## Ti-terminated CaTiO<sub>3</sub> (010) (orthorhombic perovskite structure)–TiN (001) interface
ML-r2SCAN+rVV10 with HSE06 band edges results
electron barrier: 0.15 eV

## RuAl(110) on LiTaO3(11−20) (lithium niobate structure)
ML-r2SCAN+rVV10 with HSE06 band edges results
electron barrier: 1.49 eV

## Cr(110) on Ca-ended CaSnO3(010) (orthorhombic perovskite structure)
ML-r2SCAN+rVV10 with HSE06 band edges results
electron barrier: 0.13 eV

## ZnGa<sub>2</sub>O<sub>4</sub> (001) (spinel structure)–Pd (001) interface
ML-r2SCAN+rVV10 with HSE06 band edges results
electron barrier: 1.61 eV

## LaOCl (001) (matlockite structure)–Tl (0001) interface
ML-r2SCAN+rVV10 with HSE06 band edges results
electron barrier: 1.19 eV

## AlF<sub>3</sub> (11−20) (rhombohedral trifluoride structure)–Os (0001) interface
ML-r2SCAN+rVV10 with HSE06 band edges results
electron barrier: 2.42 eV

## Al<sub>2</sub>SiO<sub>5</sub> (101) (andalusite structure)–Cu (111) interface
ML-r2SCAN+rVV10 with HSE06 band edges results
electron barrier: 2.87 eV

## LiF (110) (rock salt structure)–Au (001) interface
ML-r2SCAN+rVV10 with HSE06 band edges results
electron barrier: 6.49 eV

## Fe(110) on YF3(010) (β-YF3 structure)
ML-r2SCAN+rVV10 with HSE06 band edges results
electron barrier: 3.59 eV

## BaO-terminated BaTiO<sub>3</sub> (001) (cubic perovskite structure)–Ga (010) interface
ML-r2SCAN+rVV10 with HSE06 band edges results
electron barrier: 1.30 eV

## Au(001) on SrMoO4(112) (scheelite structure)
ML-r2SCAN+rVV10 with HSE06 band edges results
electron barrier: 1.73 eV

## LaGaO<sub>3</sub> (100) (orthorhombic perovskite structure)–Nb (110) interface
ML-r2SCAN+rVV10 with HSE06 band edges results
electron barrier: 1.39 eV

## InTaO<sub>4</sub> (−111) (wolframite structure)–NiAl (110) interface
ML-r2SCAN+rVV10 with HSE06 band edges results
electron barrier: 1.76 eV

## CdF<sub>2</sub> (110) (fluorite structure)–Pb (111) interface
ML-r2SCAN+rVV10 with HSE06 band edges results
electron barrier: 0.54 eV

## Zr(0001) on BeO(11−20) (wurtzite structure)
ML-r2SCAN+rVV10 with HSE06 band edges results
electron barrier: 4.51 eV

## Mg<sub>2</sub>SiO<sub>4</sub> (100) (olivine structure)–Pb (111) interface
ML-r2SCAN+rVV10 with HSE06 band edges results
electron barrier: 3.43 eV